Surrogate-model predictions

AlInN₂(010) [Pmc2₁] [wurtzite (10-10)] on Sr₂Si(001) [Pnma] | ML-estimated r2SCAN+rVV10 | work of separation (WoS) 1.6 J/m²